Estimates, from a fitted model

Columns: ML-estimated Debye temperature θ_D [K]; ML-estimated Young's modulus [GPa]; ML-estimated volume per atom [Å³/atom]
Ba3CaMo2O12Zn2 | 385 155 13.11
Ti0.832V0.208Mn1.06Sb0.9 | 332 139 17.04
LaPt3Ge | 229 141 18.88
La3Cu3P4 | 344 126 19.92
Mo5P0.89B2.11 | 498 362 12.17
Nb0.97Zr0.03 | 269 86 18.24
Ce(Sn3Fe)4 | 266 116 21.0
YGeCu | 351 135 18.96
SrSnRu | 228 83 25.0
Ti8TeRh4S2 | 332 181 15.81
Na0.88Ta3O0.8N3.2 | 380 323 11.38
Co3Se1.2Te0.8 (space group R32) | 269 90 15.76
Rh15Ir2Te15 | 231 117 19.42
AlCo4Pd2 | 380 186 12.77
MoI4 | 114 21.5 35.7
SrNiSi2.76Ga0.24 | 437 144 17.51